formula	space group	functional	maximum longitudinal piezoelectric strain coefficient [pC/N]
Bi₂FeNO₅	No. 31	ML-r²SCAN+U and HSE06	15.4